Surrogate-model predictions for materials that may not exist (not calculations).

ML-r²SCAN predicts that zinc orthoperiodate (R3) has an effective mass of holes of 5 m0.
ML-r²SCAN predicts that a film of crystalline Ru3AlC4 on a-HfSiO4, interfacial oxygen 7 nm⁻² (remark: a learned potential made the glass) has a work of separation W_sep without relaxation of 1.7 J/m2.